Estimated by a model fitted to DFT

We ran estimated r2SCAN+rVV10 on the Pb(111)/ScN(001) (rock salt structure) interface (remark: this method failed its lab check) and found that its work of separation (WoS) is 0.62 J/m². When tetragonal CaHCl(001) covered by tetragonal Sr<sub>3</sub>Ti<sub>2</sub>O<sub>7</sub>(001) is calculated with estimated r2SCAN+rVV10, the work of interfacial separation is 0.46 J/m². We ran estimated r2SCAN+rVV10 on cubic BaMoO<sub>3</sub>(110) covered by hexagonal Ho(10-10) and found that its work of interfacial separation is 3.17 J/m². When face-centered cubic Pt(100) covered by orthorhombic PtSi(101) is calculated with estimated r2SCAN+rVV10, the work of interfacial separation is 3.92 J/m². When tetragonal Ba<sub>3</sub>In<sub>2</sub>O<sub>6</sub>(001) covered by trigonal BaMg<sub>2</sub>P<sub>2</sub>(10-11) is calculated with estimated r2SCAN+rVV10, the work of interfacial separation is 1.22 J/m². When tetragonal BaTe<sub>2</sub>(100) covered by trigonal Ag<sub>2</sub>BaS<sub>2</sub>(0001) is calculated with estimated r2SCAN+rVV10, the work of interfacial separation is 0.62 J/m². When orthorhombic NiSi(001) covered by cubic YP(100) is calculated with estimated r2SCAN+rVV10, the work of interfacial separation is 1.67 J/m². We ran estimated r2SCAN+rVV10 on P6/mmm BaAg5(11-21) on I41md NbAs(001) and found that its work of interfacial separation is 2.35 J/m². We ran estimated r2SCAN+rVV10 on B1 NaH(100) covered by cubic SrF<sub>2</sub>(111) and found that its work of interfacial separation is 0.36 J/m². We ran estimated r2SCAN+rVV10 on R3m NiS(11-20) on P-421c Pd4S(100) and found that its work of interfacial separation is 2.21 J/m². When NaCl-type TbAs(100) covered by cubic BaMoO<sub>3</sub>(100) is calculated with estimated r2SCAN+rVV10, the work of interfacial separation is 2.5 J/m². When face-centered cubic Rh(100) covered by monoclinic Pt<sub>5</sub>Se<sub>4</sub>(001) is calculated with estimated r2SCAN+rVV10, the work of interfacial separation is 2.67 J/m². When Ag(001) on Zr-ended SrZrO3(101) (orthorhombic perovskite structure) is calculated with estimated r2SCAN+rVV10 (remark: this method failed a lab check: a work of adhesion's change between two substrates), the work of separation (WoS) is 1.05 J/m². We ran estimated r2SCAN+rVV10 on orthorhombic GeS(100) covered by scheelite-type CaWO<sub>4</sub>(112) and found that its work of interfacial separation is 0.28 J/m². We ran estimated r2SCAN+rVV10 on tetragonal Bi<sub>2</sub>O<sub>2</sub>Se(103) covered by tetragonal Y<sub>2</sub>BiO<sub>2</sub>(001) (remark: this method failed a lab check: work of separation) and found that its work of interfacial separation is 2.36 J/m². We ran estimated r2SCAN+rVV10 on I-43d Y2C3(100) on Im-3m Ta(110) and found that its work of interfacial separation is 3.22 J/m². We ran estimated r2SCAN+rVV10 on Cmcm ZrSi2(021) on R3m BaTiO3(11-20) (remark: this method failed a lab check: work of separation) and found that its work of interfacial separation is 1.17 J/m². We ran estimated r2SCAN+rVV10 on hexagonal Ti(0001) covered by orthorhombic AuSn<sub>4</sub>(001) and found that its work of interfacial separation is 2.97 J/m². When the AgMg(110)/InTaO<sub>4</sub>(−111) (wolframite structure) interface is calculated with estimated r2SCAN+rVV10 (remark: this method failed a lab check: a work of adhesion's change between two substrates), the work of separation (WoS) is 1.36 J/m². When I41md TaP(103) on I41/a CaZnF4(112) is calculated with estimated r2SCAN+rVV10 (remark: this method failed a lab check: work of separation), the work of interfacial separation is 0.73 J/m². We ran estimated r2SCAN+rVV10 on trigonal SrMg<sub>2</sub>Sb<sub>2</sub>(0001) covered by tetragonal ThOTe(001) and found that its work of interfacial separation is 0.43 J/m². When orthorhombic ZrPtGe(001) covered by tetragonal TaRu(101) is calculated with estimated r2SCAN+rVV10, the work of interfacial separation is 3.82 J/m². When rhombohedral ZnPdF<sub>6</sub>(01-12) covered by monoclinic MoO<sub>2</sub>(010) is calculated with estimated r2SCAN+rVV10 (remark: this method failed a lab check: work of separation), the work of interfacial separation is 1.72 J/m². When cubic ZrB<sub>12</sub>(110) covered by cubic NbC(100) is calculated with estimated r2SCAN+rVV10, the work of interfacial separation is 2.83 J/m². We ran estimated r2SCAN+rVV10 on cubic AlAs(110) covered by cubic AgBr(110) and found that its work of interfacial separation is 1.13 J/m². When hexagonal Pt<sub>2</sub>Si<sub>3</sub>(0001) covered by monoclinic NbAs<sub>2</sub>(10-1) is calculated with estimated r2SCAN+rVV10, the work of interfacial separation is 1.63 J/m². We ran estimated r2SCAN+rVV10 on I-4 Ti3Ge(110) on R-3c LaAlO3(10-14) (remark: this method failed a lab check: work of separation) and found that its work of interfacial separation is 1.73 J/m². We ran estimated r2SCAN+rVV10 on monoclinic TaSe<sub>3</sub>(10-1) covered by antifluorite Rh<sub>2</sub>P(111) and found that its work of interfacial separation is 0.91 J/m². We ran estimated r2SCAN+rVV10 on Imm2 SrSi6N8(110) on C2/c Lu2SiO5(20-1) and found that its work of interfacial separation is 2.31 J/m². When Pm-3n V3Si(100) on P6422 TaSi2(10-11) is calculated with estimated r2SCAN+rVV10, the work of interfacial separation is 4.12 J/m². When cubic BaSnO<sub>3</sub>(100) covered by hexagonal MoC(10-10) is calculated with estimated r2SCAN+rVV10 (remark: this method failed a lab check: work of separation), the work of interfacial separation is 1.78 J/m². We ran estimated r2SCAN+rVV10 on cubic FeCo(110) covered by face-centered cubic Ac(100) and found that its work of interfacial separation is 2.77 J/m².